Estimates for ideal, clean interfaces

ML-predicted r²SCAN+rVV10 predicts that P-4m2 HgCdTe2(100) [zincblende (110)] on Fm-3m KI(100) has a work of separation of 0.17 J/m².
ML-predicted r²SCAN+rVV10 gives a TiIr3(110)/Bi3Se4(0001) stack a work of separation of 2.53 J/m².
ML-predicted r²SCAN+rVV10 predicts that a thorium oxysulfide (001)/zinc selenide (100) stack has a work of separation of 0.83 J/m².
ML-predicted r²SCAN+rVV10 gives a boron phosphide (110)/ferric oxide (01-12) stack a work of separation of 1.59 J/m².
ML-predicted r²SCAN+rVV10 gives the nickel monoaluminide (110)/Zr-ended zirconium tin carbide (0001) (211 MAX structure) interface (remark: this method has passed no lab check, and failed one on pairs that react) a work of separation of 3.89 J/m².
ML-predicted r²SCAN+rVV10 predicts that Im-3m W(111) on Fm-3m Pt(100) has a work of separation of 5.8 J/m².
ML-predicted r²SCAN+rVV10 predicts that a LiPd(10-11)/zirconium silicon selenide (001) stack has a work of separation of 1.27 J/m².
ML-predicted r²SCAN+rVV10 gives a ruthenium dioxide (101)/Ga2AsP(001) [zincblende (100)] stack (remark: this method failed a lab check: work of separation) a work of separation of 1.04 J/m².
ML-predicted r²SCAN+rVV10 predicts that P-6m2 WN(10-10) on Pm-3m RuAl(111) has a work of separation of 3.29 J/m².
ML-predicted r²SCAN+rVV10 predicts that a magnesium(0001)/LaMg(111) stack has a work of separation of 1.39 J/m².
ML-predicted r²SCAN+rVV10 predicts that a Co2FeAl(111)/lanthanum tristannide (100) stack has a work of separation of 3.32 J/m².
ML-predicted r²SCAN+rVV10 gives a TbMg(100)/bcc tungsten(110) stack a work of separation of 3.4 J/m².
ML-predicted r²SCAN+rVV10 predicts that a gold(100)/thulium oxyiodide (001) stack (remark: this method failed a lab check: work of separation) has a work of separation of 0.52 J/m².
ML-predicted r²SCAN+rVV10 predicts that I4/m Ti5Te4(100) on R-3 BaSnF6(01-12) (remark: this method failed a lab check: work of separation) has a work of separation of 0.46 J/m².
ML-predicted r²SCAN+rVV10 predicts that a fcc cobalt(111)/ZnPdF6(0001) stack (remark: this method failed a lab check: work of separation) has a work of separation of 2.56 J/m².
ML-predicted r²SCAN+rVV10 gives a BaAg5(0001)/tungsten diselenide (0001) stack (remark: this method failed a lab check: work of separation) a work of separation of 0.77 J/m².
ML-predicted r²SCAN+rVV10 gives a TbMg(100)/Ba3In2O6(001) stack (remark: this method failed a lab check: work of separation) a work of separation of 2.71 J/m².
ML-predicted r²SCAN+rVV10 predicts that a hafnium monosilicide (110)/Gd2BiO2(001) stack has a work of separation of 2.21 J/m².
ML-predicted r²SCAN+rVV10 predicts that a lanthanum borate (100)/cubic zinc sulfide (110) stack has a work of separation of 0.57 J/m².
ML-predicted r²SCAN+rVV10 gives F-43m AlP(100) on Fm-3m Xe(100) a work of separation of 0.18 J/m².
ML-predicted r²SCAN+rVV10 predicts that a rubidium tetrafluoroaluminate (100)/copper antimony disulfide (001) stack has a work of separation of 0.31 J/m².
ML-predicted r²SCAN+rVV10 predicts that C2/c Cu6Sn5(100) on Pnma Ca2Si(011) (remark: this method failed a lab check: work of separation) has a work of separation of 1.94 J/m².
ML-predicted r²SCAN+rVV10 gives a palladium monotelluride (10-10)/scandium aluminate (100) stack (remark: this method failed a lab check: work of separation) a work of separation of 0.46 J/m².
ML-predicted r²SCAN+rVV10 gives Pm-3m MgPd(110) on Pm-3m Ba3SnO(110) a work of separation of 1 J/m².